| crystal | functional | remark | metal gate effective work function [eV] |
|---|---|---|---|
| Pb<sub>3</sub>Ir/a-HfSiO<sub>4</sub> | ML-r2SCAN meta-GGA | a learned potential made the glass; this method failed a lab check | 4.2 |
| crystalline NbScC<sub>2</sub>/a-ZrO<sub>2</sub> | ML-r2SCAN meta-GGA | a learned potential made the glass; this method failed a lab check | 4.2 |
| crystalline W<sub>3</sub>VN<sub>4</sub>/a-HfO<sub>2</sub> | ML-r2SCAN meta-GGA | a learned potential made the glass; this method failed a lab check | 4.4 |
| largely disordered La<sub>3</sub>Hf/a-HfO<sub>2</sub>, interfacial oxygen 4.5 nm⁻² | ML-r2SCAN meta-GGA | a learned potential made the glass; this method failed a lab check | 3.3 |
| crystalline AlWSc<sub>2</sub>/a-HfO<sub>2</sub>, interfacial oxygen 7 nm⁻² | ML-r2SCAN meta-GGA | a learned potential made the glass; this method failed a lab check | 3.4 |
| Tl<sub>3</sub>W/a-HfO<sub>2</sub> | ML-r2SCAN meta-GGA | a learned potential made the glass; this method failed a lab check | 3.9 |
| Ta<sub>3</sub>Be/a-Al<sub>2</sub>O<sub>3</sub> | ML-r2SCAN meta-GGA | a learned potential made the glass; this method failed a lab check | 3.9 |
| BaSi/a-Al<sub>2</sub>O<sub>3</sub> | ML-r2SCAN meta-GGA | a learned potential made the glass; this method failed a lab check | 3.3 |
| largely disordered Sc<sub>3</sub>Os/a-ZrO<sub>2</sub> | ML-r2SCAN meta-GGA | a learned potential made the glass; this method failed a lab check | 3.5 |
| crystalline MoZrC<sub>2</sub>/a-HfSiO<sub>4</sub>, interfacial oxygen 7 nm⁻² | ML-r2SCAN meta-GGA | a learned potential made the glass; this method failed a lab check | 4.4 |
| crystalline Hf3Sc on amorphous ZrO2 with 2 O/nm² between them | ML-r2SCAN meta-GGA | a learned potential made the glass; this method failed a lab check | 3.5 |
| Lu<sub>3</sub>Fe/a-HfO<sub>2</sub>, interfacial oxygen 2 nm⁻² | ML-r2SCAN meta-GGA | a learned potential made the glass; this method failed a lab check | 3.3 |
| Lu3Zr on amorphous Al2O3 | ML-r2SCAN meta-GGA | a learned potential made the glass; this method failed a lab check | 3.4 |
| largely disordered NiZr on amorphous HfSiO4 | ML-r2SCAN meta-GGA | a learned potential made the glass; this method failed a lab check | 3.9 |
| Os<sub>3</sub>Cd/a-HfO<sub>2</sub> | ML-r2SCAN meta-GGA | a learned potential made the glass; this method failed a lab check | 4.0 |
| crystalline Pt<sub>3</sub>W/a-HfO<sub>2</sub> | ML-r2SCAN meta-GGA | a learned potential made the glass; this method failed a lab check | 4.8 |
| Y<sub>3</sub>Ti/a-SiO<sub>2</sub> | ML-r2SCAN meta-GGA | a learned potential made the glass; this method failed a lab check | 3.2 |
| crystalline NiRh/a-SiO<sub>2</sub> | ML-r2SCAN meta-GGA | a learned potential made the glass; this method failed a lab check | 4.7 |
| crystalline HfW/a-Al<sub>2</sub>O<sub>3</sub> | ML-r2SCAN meta-GGA | a learned potential made the glass; this method failed a lab check | 3.8 |
| largely disordered Ni3Hf on amorphous ZrO2 | ML-r2SCAN meta-GGA | a learned potential made the glass; this method failed a lab check | 3.8 |
| largely disordered HfPb/a-Al<sub>2</sub>O<sub>3</sub>, interfacial oxygen 4.5 nm⁻² | ML-r2SCAN meta-GGA | a learned potential made the glass; this method failed a lab check | 3.9 |
| CaTa/a-Al<sub>2</sub>O<sub>3</sub>, interfacial oxygen 7 nm⁻² | ML-r2SCAN meta-GGA | a learned potential made the glass; this method failed a lab check | 3.1 |
| ZrMn on amorphous ZrO2 | ML-r2SCAN meta-GGA | a learned potential made the glass; this method failed a lab check | 3.7 |
| In<sub>3</sub>Hf/a-HfO<sub>2</sub> | ML-r2SCAN meta-GGA | a learned potential made the glass; this method failed a lab check | 3.9 |
| crystalline Mo<sub>3</sub>Ni/a-Al<sub>2</sub>O<sub>3</sub>, interfacial oxygen 2 nm⁻² | ML-r2SCAN meta-GGA | a learned potential made the glass; this method failed a lab check | 4.4 |
| Si/a-HfSiO<sub>4</sub> | ML-r2SCAN meta-GGA | a learned potential made the glass; this method failed a lab check | 4.0 |
| crystalline Ni<sub>3</sub>Ti/a-ZrO<sub>2</sub> | ML-r2SCAN meta-GGA | a learned potential made the glass; this method failed a lab check | 4.0 |
| Nb<sub>3</sub>Sn/a-HfO<sub>2</sub> | ML-r2SCAN meta-GGA | a learned potential made the glass; this method failed a lab check | 3.9 |
| crystalline Pd<sub>3</sub>TiC<sub>4</sub>/a-Al<sub>2</sub>O<sub>3</sub>, interfacial oxygen 2 nm⁻² | ML-r2SCAN meta-GGA | a learned potential made the glass; this method failed a lab check | 4.2 |
| Au3Ba on amorphous Al2O3 | ML-r2SCAN meta-GGA | a learned potential made the glass; this method failed a lab check | 3.5 |
| crystalline Hf<sub>3</sub>ZrC<sub>4</sub>/a-Al<sub>2</sub>O<sub>3</sub> | ML-r2SCAN meta-GGA | a learned potential made the glass; this method failed a lab check | 4.6 |
| IrSr/a-SiO<sub>2</sub> | ML-r2SCAN meta-GGA | a learned potential made the glass; this method failed a lab check | 2.9 |